Surrogate-model predictions

{"compound": "HfSiO4", "space_group": "I41/amd", "system": "substitutional Y on the Hf site with a single Zr atom replacing Si as its nearest neighbour", "method": "estimated HSE06", "remark": "shallow levels aren't counted", "distance of the 0/-1 level below the conduction band [eV]": 6.65}
{"compound": "Hf0.5Zr0.5O2 in hafnia's polar orthorhombic form, with Hf and Zr in alternate (001) planes", "system": "complex of phosphorus at a hafnium site and phosphorus in place of one oxygen atom", "method": "surrogate HSE06", "remark": "shallow levels aren't counted", "ε(0/-2) measured down from the conduction band edge [eV]": 0.95}
{"compound": "monoclinic HfO2", "system": "Ni_i defect with a vacancy left by a missing Hf atom as its nearest neighbour", "method": "estimated HSE06", "remark": "shallow levels aren't counted", "depth of the +1/0 level below the CBM [eV]": 4.18}
{"compound": "α-Al2O3", "system": "nearest-neighbor pair of a Zn atom occupying an Al site and Li at an Al site", "method": "ML-predicted HSE06", "remark": "shallow levels aren't counted", "ε(+2/+1) measured down from the conduction band edge [eV]": 7.88}